Estimates, from a fitted model

# ML-estimated ionization potential [electron volts]; ML-estimated heat of formation [eV/atom]; ML-estimated room-temperature thermal conductivity [W/(m K)]
BaMnS3: 5.2 -1.5 1.00
CoCOF: 6.6 -1.3 6.0
BaMg5Sb4: 4.3 -0.68 2.23
CuInSN: 5.4 -0.19 7.5